ML-r2SCAN+rVV10 gives TlSn2Br5(001) in P2_1/c a surface energy of 0.22 J/m².

ML-HSE06 with spin–orbit coupling gives the germanium/In0.5625Al0.4375As0.0625P0.9375 heterojunction grown on AlAs0.375P0.625(001) (remark: this method failed a lab check) a hole barrier from the first layer into the second of 1.23 eV.

ML-r2SCAN+U predicts that TiPdF6 in I41/a has an electron effective mass of 10.5 electron masses.

ML-r2SCAN+rVV10 gives Sn24Ge7SiTe32 in R3m a predicted band gap of 0.11 eV.

ML-r2SCAN predicts that CaZr2O2N2 in Pnma has a shear modulus of 83 GPa.

ML-r2SCAN+rVV10 predicts that monolayer MoSi2N4 contacted by molybdenum (111) has a unrelaxed work of separation of 0.54 J/m².

ML-HSE06 predicts that Mg3Mn2N4 in Pmmn has a predicted band gap of 0.54 eV.

ML-HSE06 gives melt-quenched amorphous Ge57Se26S17 (remark: a learned potential made the glass) a predicted gap without tail states of 1.70 eV.

ML-r2SCAN with HSE06 band edges predicts that germanium incorporated on the oxygen sublattice (Ge_O) in sinoite (Si2ON2) (under the most favorable growth conditions for the defect) (remark: further charges may be stable) has a formation energy with Fermi level in mid gap of 4.02 eV.

ML-r2SCAN gives InTa2Se2S2 in Imm2 a bulk modulus of 46.2 GPa.

ML-r2SCAN gives Mg3Nb2P2(130) in Cmcm a work function of 3.84 eV.

ML-r2SCAN predicts that a neutral beryllium-site vacancy (V_Be) in Be2P5 in F-43m (Be-rich growth conditions) has a formation energy of 2.51 eV.

ML-r2SCAN predicts that a-Co84Fe9P7 (remark: a learned potential made the glass; the modulus is about 15% above a fully relaxed glass's) has a Young's modulus of 156 GPa.

ML-r2SCAN gives CsHoCdTe3 in Cmcm a mean lattice thermal conductivity with one isotope of each element at 300 K by the Boltzmann equation in r2SCAN of 0.90 W/(m K).

ML-r2SCAN+rVV10 predicts that amorphous Si66Al21Zn13 oxide (remark: a learned potential made the glass) has a formation energy of -2.86 eV/atom.

ML-r2SCAN+rVV10 predicts that C6H4N4S(021) in Pbcn has an ionization energy of 5.80 eV.

ML-r2SCAN gives a-SiO2/(Mg,Rb)Ox/a-HfO2 (Mg:Rb = 50:50 in the interlayer) (remark: a learned potential made the glass; this method failed a lab check; the HfO2 is largely crystalline) a threshold shift of -1.282 V.

ML-r2SCAN gives TaRuVZn in F-43m a formation energy of -0.25 eV per atom.

ML-HSE06 with spin–orbit coupling gives the indium arsenide/In0.4375Al0.5Ga0.0625Sb heterojunction grown on In0.125Al0.875Sb(001) (remark: this method failed a lab check) an electron barrier from the first layer into the second of 1.31 eV.

ML-r2SCAN, quasi-harmonic to first order gives Sc5CoP5 in Cm a mean linear thermal expansion at 300 K by r2SCAN of 10.0 10⁻⁶/K.

ML-r2SCAN with HSE06's shift predicts that melt-quenched amorphous Al2O3-SiO2-Y2O3 (molar ratio 49.2:36.1:14.8) (remark: a learned potential made the glass; this method failed a lab check) has a predicted Tauc gap of 6.13 eV.

ML-r2SCAN gives diyttrium carbide/boron phosphide (001) an interface energy of -0.33 J/m².

ML-r2SCAN predicts that In4B6O15(01-12) in R3 has a surface energy of 0.97 J/m².

ML-r2SCAN+rVV10 with HSE06 band edges gives I4/mmm In(101) on I4122 ZnAs2(100) (remark: this method failed a lab check) an electron barrier of 0.48 eV.